Estimates for ideal, clean interfaces

crystal, method, remark, result
Hf₂Si(101) deposited on IrSi(010), ML-predicted r2SCAN+rVV10, -, ideal work of separation (W_sep) 3.87 J/m^2
ScSi(010) deposited on Ta(111), ML-predicted r2SCAN+rVV10, -, ideal work of separation (W_sep) 3.36 J/m^2
InGaSb₂(100) [zincblende (110)] deposited on Ag₂O(100), ML-predicted r2SCAN+rVV10, -, ideal work of separation (W_sep) 1.53 J/m^2
HfB₁₂(111) deposited on InF₃(0001), ML-predicted r2SCAN+rVV10, this method failed a lab check: work of separation, ideal work of separation (W_sep) 1.38 J/m^2
CaNb₂O₄(100) deposited on AuBr(001), ML-predicted r2SCAN+rVV10, -, ideal work of separation (W_sep) 0.82 J/m^2
WSi₂(001) deposited on SiO₂(100) (I4̄2d), ML-predicted r2SCAN+rVV10, this method failed a lab check: work of separation, ideal work of separation (W_sep) 2.31 J/m^2
Pnma PrScO3(100) on F-43m ZnSe(110), ML-predicted r2SCAN+rVV10, -, ideal work of separation (W_sep) 1.17 J/m^2
TiSe₂(0001) deposited on Na(100), ML-predicted r2SCAN+rVV10, -, ideal work of separation (W_sep) 1.16 J/m^2
Ge(110) deposited on ZnO(112̄0), ML-predicted r2SCAN+rVV10, -, ideal work of separation (W_sep) 1.55 J/m^2
R-3c Ga2O3(0001) on P-3m1 BaMg2P2(0001), ML-predicted r2SCAN+rVV10, -, ideal work of separation (W_sep) 1.76 J/m^2
I-42d CuAlTe2(001) on Pm-3m BaSnO3(110), ML-predicted r2SCAN+rVV10, -, ideal work of separation (W_sep) 1.53 J/m^2
NbSi₂(101̄0) deposited on Be(101̄1), ML-predicted r2SCAN+rVV10, -, ideal work of separation (W_sep) 2.71 J/m^2
Ba₂Nb₅O₉(001) deposited on TaAs(001), ML-predicted r2SCAN+rVV10, -, ideal work of separation (W_sep) 2.46 J/m^2
trigonal GeO₂(101̄1) deposited on ScTaO₄(010), ML-predicted r2SCAN+rVV10, -, ideal work of separation (W_sep) 0.94 J/m^2
R-3m Cs2O(0001) on I4/mmm Ca2ZnN2(001), ML-predicted r2SCAN+rVV10, -, ideal work of separation (W_sep) 0.27 J/m^2
Cmcm Nb2B3(010) on Im-3 IrAs3(110), ML-predicted r2SCAN+rVV10, this method failed a lab check: work of separation, ideal work of separation (W_sep) 3.27 J/m^2
LiO(101̄0) deposited on Ba₂PbO₄(001), ML-predicted r2SCAN+rVV10, -, ideal work of separation (W_sep) 0.82 J/m^2
CuGaSe₂(101) deposited on Ag₂GeS₃(010), ML-predicted r2SCAN+rVV10, -, ideal work of separation (W_sep) 0.59 J/m^2
SiTe₂(0001) deposited on NaInS₂(101̄1), ML-predicted r2SCAN+rVV10, this method failed a lab check: work of separation, ideal work of separation (W_sep) 0.24 J/m^2
BaSnO₃(100) deposited on KErS₂(101̄4), ML-predicted r2SCAN+rVV10, -, ideal work of separation (W_sep) 1.68 J/m^2
PdGe(111) deposited on SrCN₂(112̄0), ML-predicted r2SCAN+rVV10, this method failed a lab check: work of separation, ideal work of separation (W_sep) 0.95 J/m^2
Fm-3m Rh2P(100) on Fm-3m VN(100), ML-predicted r2SCAN+rVV10, -, ideal work of separation (W_sep) 3.01 J/m^2
Pd₃S(001) deposited on Ca₂PI(101̄4), ML-predicted r2SCAN+rVV10, this method failed a lab check: work of separation, ideal work of separation (W_sep) 1.6 J/m^2
Tl(0001) deposited on Ba₄Ta₂O₉(0001), ML-predicted r2SCAN+rVV10, this method failed a lab check: work of separation, ideal work of separation (W_sep) 0.68 J/m^2
Zr(101̄0) deposited on Al₂TiO₅(010), ML-predicted r2SCAN+rVV10, this method failed a lab check: work of separation, ideal work of separation (W_sep) 2.31 J/m^2
SrTl(111) deposited on Co₂FeAl(100), ML-predicted r2SCAN+rVV10, -, ideal work of separation (W_sep) 2.33 J/m^2
Im-3m Nb(111) on Fd-3m YIr2(111), ML-predicted r2SCAN+rVV10, -, ideal work of separation (W_sep) 4.48 J/m^2
Nb₃Si₂(100) deposited on TaSe₃(102̄), ML-predicted r2SCAN+rVV10, -, ideal work of separation (W_sep) 2.62 J/m^2
Ti(0001) on NbN(110) (rock salt structure), ML-predicted r2SCAN+rVV10, "this method has passed no lab check, and failed one on pairs that react", separation work 4.63 J/m^2
TaNi₃(001) deposited on In₂Ge₂O₇(010), ML-predicted r2SCAN+rVV10, this method failed a lab check: work of separation, ideal work of separation (W_sep) 2.11 J/m^2
BAs(110) deposited on CsPbCl₃(100), ML-predicted r2SCAN+rVV10, -, ideal work of separation (W_sep) 0.36 J/m^2
Fd-3m YPt2(110) on I4/mcm Mo5Si3(110), ML-predicted r2SCAN+rVV10, -, ideal work of separation (W_sep) 3.78 J/m^2